Estimates, from a fitted model

compound | ML-estimated bulk modulus [gigapascals]
CsN9O14 | 14.0
SmPOs2C (Cmcm, No. 63) | 207
NdSrVWO6 | 156
BaFe(SiO3)2 | 84
PrN2 | 133
Ba2NiO3 | 83
CaTi1.05Si0.95O5 (C2/c, No. 15) | 125
BaBi | 29.9